Machine-learning estimates for known or invented materials (not calculations)

We ran ML-r2SCAN+rVV10 on the monolayer phosphorene/As (01-12) interface and found that its unrelaxed work of separation is 0.39 J/m².
When the monolayer PtTe2/Sn (101) interface is calculated with ML-r2SCAN+rVV10, the unrelaxed work of separation is 0.53 J/m².
When monolayer PtTe2 on ZrSiTe is calculated with ML-r2SCAN+rVV10, the unrelaxed work of separation is 0.29 J/m².
We ran ML-r2SCAN+rVV10 on monolayer MoSSe (Se side down) on Ti2CCl2 and found that its unrelaxed work of separation is 0.29 J/m².
We ran ML-r2SCAN+rVV10 on monolayer WSSe (Se side down) on Y(10-10) and found that its unrelaxed work of separation is 1.39 J/m².
We ran ML-r2SCAN+rVV10 on the monolayer TiS3/Pb (110) interface and found that its unrelaxed work of separation is 0.50 J/m².
When the monolayer PtTe2/Nb (110) interface is calculated with ML-r2SCAN+rVV10, the unrelaxed work of separation is 2.02 J/m².
We ran ML-r2SCAN+rVV10 on monolayer HfSe2 on Al(100) and found that its unrelaxed work of separation is 0.38 J/m².
When the monolayer PdSe2/Ti2CCl2 interface is calculated with ML-r2SCAN+rVV10, the unrelaxed work of separation is 0.22 J/m².
When the monolayer WSe2/Re (0001) interface is calculated with ML-r2SCAN+rVV10, the unrelaxed work of separation is 1.17 J/m².
We ran ML-r2SCAN+rVV10 on the monolayer WSi2N4/Pd (111) interface and found that its unrelaxed work of separation is 0.62 J/m².
We ran ML-r2SCAN+rVV10 on the monolayer BiOBr/NiTe2 interface and found that its unrelaxed work of separation is 0.24 J/m².
When the monolayer ZrS2/PdBi2 interface is calculated with ML-r2SCAN+rVV10, the unrelaxed work of separation is 0.47 J/m².
When monolayer WSSe (S side down) on CoSi2(110) is calculated with ML-r2SCAN+rVV10, the unrelaxed work of separation is 0.57 J/m².
We ran ML-r2SCAN+rVV10 on the monolayer SnSe/Td-WTe2 interface and found that its unrelaxed work of separation is 0.35 J/m².
When the monolayer HfSe2/NbS2 interface is calculated with ML-r2SCAN+rVV10, the unrelaxed work of separation is 0.27 J/m².
We ran ML-r2SCAN+rVV10 on monolayer MoSSe (S side down) on TiN(100) and found that its unrelaxed work of separation is 0.82 J/m².
When the monolayer InSe/Pt (111) interface is calculated with ML-r2SCAN+rVV10, the unrelaxed work of separation is 0.88 J/m².
We ran ML-r2SCAN+rVV10 on the monolayer BiOI/IrO2 (110) interface and found that its unrelaxed work of separation is 0.72 J/m².
We ran ML-r2SCAN+rVV10 on the monolayer GeS/PtTe interface and found that its unrelaxed work of separation is 0.35 J/m².
When the monolayer PbI2/TaC (100) interface is calculated with ML-r2SCAN+rVV10, the unrelaxed work of separation is 0.36 J/m².
We ran ML-r2SCAN+rVV10 on monolayer PbI2 on NiSi2(110) and found that its unrelaxed work of separation is 0.26 J/m².
We ran ML-r2SCAN+rVV10 on the monolayer HfSe2/Cu3Au (111) interface and found that its unrelaxed work of separation is 0.75 J/m².
When monolayer MoSSe (Se side down) on Au(111) is calculated with ML-r2SCAN+rVV10, the unrelaxed work of separation is 0.63 J/m².